Estimates, from a fitted model

For each compound: ML-estimated linear coefficient of thermal expansion [10⁻⁶/K]; ML-estimated average volume per atom [Å³]; ML-estimated θ_D [kelvins]
NaBr₀.₇₅I₀.₂₅ 42 28.9 197
Gd₂PdO₄ 10 13.48 372
Mn₂Mo₂O₇ 8 13.24 387
In₄SiC₄ 10 16.25 340
Al₂PtO₄ 6.2 9.94 574
Nb13Sc 7.9 18.32 266
C₂RhTa₂ 6.9 11.80 430
Mo2.98Ti0.02Si 6.3 14.58 561
Na₄Te₄Si 28 31.5 159
Hg₆Ge₂O₇ 18 17.14 187
ZrTiGeO₆ 6.6 10.64 616
Cs3InAs2 27 41.0 119
Er6MnO2 (P-62m) 12 20.9 245
Mg₀.₉Zn₀.₁Ti₂O₅ (Cmcm) 10 11.44 656
Sn(MoO4)2 9 15.31 325